Calculated results with some random noise added

When vacancy-mediated Zn diffusion on the Be sublattice in wurtzite BeO (P6_3mc) (2- charge state) is calculated with approximate HSE06 hybrid DFT, the (0 0 1) in-plane migration barrier is 1.76 eV.
When Fe_i diffusion in cuprite Cu2O (Pn-3m) (1+ charge state, unpaired electrons: 3) is calculated with approximate r2SCAN meta-GGA (remark: The search reached its limit of time before it had tried every likely hop, so a lower path is likelier than usual; The lowest form's or the saddle's largest moves, in the smaller cell and then in HSE06, add up to over 0.8 Å, so HSE06's value is less sure), the 3D migration barrier is 0.39 eV.
We ran approximate r2SCAN meta-GGA on Co_i diffusion in orthorhombic YF3 (Pnma) (neutral charge state, unpaired electrons: 1) and found that its E_mig along [0 1 0] is 0.23 eV.
We ran approximate r2SCAN meta-GGA on Cr_i diffusion in zinc-blende AlAs (F-43m) (1+ charge state, unpaired electrons: 5) and found that its 3D migration barrier is 1.09 eV.
We ran approximate r2SCAN meta-GGA on B_i diffusion in zinc-blende ZnS (F-43m) (1- charge state) and found that its 3D migration barrier is 0.71 eV.
When Cl migration by the vacancy mechanism in SnO (P4/nmm) (tetragonal, on O's site, paired with a vacancy of O, charge +1) is calculated with approximate r2SCAN meta-GGA, the (0 0 1) in-plane migration barrier is 1.05 eV.
We ran approximate r2SCAN meta-GGA on Sb_i diffusion in bulk 2H-WS2 (P6_3/mmc) (neutral charge state, unpaired electrons: 1) (remark: r2SCAN's barrier changed by -0.34 eV from the smaller supercell to the larger, so it may not be converged in the cell's size) and found that its (0 0 1) in-plane migration barrier is 0.25 eV.
When Au migration by the interstitial mechanism in MgO (Fm-3m) (rock-salt, charge -1) is calculated with approximate r2SCAN meta-GGA, the 3D migration barrier is 1.05 eV.
When K_i diffusion in 3C-SiC (F-43m) (1+ charge state, unpaired electrons: 2) is calculated with approximate r2SCAN meta-GGA (remark: If the spin changes on the way, to 0 unpaired electrons, the barrier in r2SCAN could be as low as 1.42 eV; If the spin changes on the way, to 0 unpaired electrons, the barrier in HSE06 could be as low as 1.24 eV), the 3D migration barrier is 1.72 eV.
When H migration by the interstitial mechanism in Mo (Im-3m) (bcc) is calculated with approximate r2SCAN meta-GGA, the 3D migration barrier is 0.22 eV.
When vacancy-mediated Co diffusion on the Ni sublattice in orthorhombic NiSi (Pnma) is calculated with approximate r2SCAN meta-GGA, the E_mig along [0 1 0] is 2.96 eV.
When vacancy-mediated Al diffusion on the Zn sublattice in zinc-blende ZnTe (F-43m) (1- charge state) is calculated with approximate r2SCAN meta-GGA, the 3D migration barrier is 1.48 eV.